Surrogate-model predictions

HfO2 in Pca21, W replacing a Hf atom next to interstitial Fe by ML-predicted HSE06 => complex binding energy, W_Hf(+2) + Fe_i(+2) → W_Hf–Fe_i(+4) -0.29 eV
wurtzite ZnO, Zn atom at an interstitial site beside substitutional Ba on the Zn sublattice by ML-predicted HSE06 => binding energy (positive if they attract) (between neutral defects) 0.39 eV
bulk hexagonal BN, complex of a vacancy on the N sublattice and a single Cl atom replacing N at nearest-neighbour separation by ML-predicted HSE06 => stabilization energy of the pair in Cl_N(0) + v_N(0) → Cl_N–v_N(0) 2.21 eV
tetragonal SrTiO3 in I4/mcm, Y on Sr's site next to a vacancy of Sr by ML-estimated HSE06 => fixed-charge binding energy for Y_Sr(+1) + v_Sr(-2) → Y_Sr–v_Sr(-1) -0.11 eV
zinc-blende InP, complex of Ge replacing an In atom and Se on the P site by ML-HSE06 => binding energy when E_F lies at the valence band's top -0.52 eV
wurtzite GaN, molybdenum atom occupying a gallium site next to zinc on the gallium site by estimated HSE06 => binding energy of the complex formed via Mo_Ga(+2) + Zn_Ga(-1) → Mo_Ga–Zn_Ga(+1) 1.02 eV
β-Ga2O3, nearest-neighbor pair of a Li interstitial and P substituting for Ga by ML-predicted HSE06 => binding energy for E_F pinned at the host's own trapped hole's level -0.56 eV
2H-MoS2, nitrogen replacing a sulfur atom paired with a tin atom occupying a molybdenum site by estimated HSE06 => reaction energy gain for N_S(-1) + Sn_Mo(-1) → N_S–Sn_Mo(-2) -0.19 eV
ZrSiO4 in I41/amd, Re on the Si site next to substitutional S on the O sublattice by estimated HSE06 => binding energy (positive if they attract) (between neutral defects) 0.61 eV
zinc-blende GaAs, As_Ga-Cr_i complex by ML-HSE06 => binding energy (positive if they attract) (As_Ga(0) + Cr_i(0) → As_Ga–Cr_i(0)) 0.91 eV
HfZrO4 in Pc, C on Hf's site next to Sr on Hf's site, an ordered alloy by ML-predicted HSE06 => binding energy of the -6 complex -0.42 eV
InGaZnO4 in P2/m, nearest-neighbour configuration of a single Be atom replacing In and one La atom in place of a host In atom, an ordered alloy by ML-HSE06 => charge-neutral pair binding energy 0.52 eV
diamond (C), substitutional O on the C sublattice next to interstitial Ni by estimated HSE06 => defect-pair binding energy for O_C(-1) + Ni_i(-1) → O_C–Ni_i(-2) 3.14 eV
4H-SiC, Nb on C's site next to P on C's site by ML-predicted HSE06 => pair binding energy at total charge 0 0.41 eV
wurtzite AlN, Fe_Al-Re_Al pair by surrogate HSE06 => binding energy in the neutral charge state 0.82 eV
CaF2 in Fm-3m, cadmium at a calcium site beside aluminum at a calcium site by ML-predicted HSE06 => binding energy for all-neutral constituents 0.69 eV
c-In2O3, Li on In's site next to interstitial F by estimated HSE06 => binding energy (positive if they attract) (Li_In(-1) + F_i(-1) → Li_In–F_i(-2)) 0.4 eV
monoclinic ZrO2, Al at a Zr site paired with In replacing a Zr atom by surrogate HSE06 => energy gain upon Al_Zr(-1) + In_Zr(-1) → Al_Zr–In_Zr(-2) 0.02 eV
litharge-type SnO, Li_i defect next to Ga at a site normally held by Sn by ML-predicted HSE06 => neutral binding energy 0.8 eV
alpha-quartz SiO2 in P3221, 1NN complex of one C atom in an interstitial position with Se occupying one O site by ML-HSE06 => binding energy (positive if they attract) (Se_O(0) + C_i(0) → Se_O–C_i(0)) 1.06 eV
silicon, nearest-neighbour configuration of the Si_i defect and the Ag-on-Si substitution by estimated HSE06 => reaction energy gain for Ag_Si(-1) + Si_i(0) → Ag_Si–Si_i(-1) 2.84 eV
alpha-Al2O3 in R-3c, nearest-neighbour configuration of substitutional Li on the Al site and a single F atom replacing O by ML-predicted HSE06 => neutral complex dissociation energy 8.03 eV
hexagonal La2O3 in P-3m1, first-neighbour pair formed by S substituting for O and one Zn atom in place of a host La atom by estimated HSE06 => pair binding energy at total charge +1 1.65 eV
beta-Si3N4 in P63/m, one C atom in place of a host N atom immediately neighbouring Be occupying one Si site by ML-HSE06 => binding energy (positive if they attract) (Fermi level at the valence band's top) 3.52 eV